compound & symmetry & theory & elastic tensor component C$_{12}$ [GPa] \\
\hline
Ge$_{5}$Si$_{4}$Ag & P4/mmm, tetragonal & ML-r2SCAN meta-GGA & 56 \\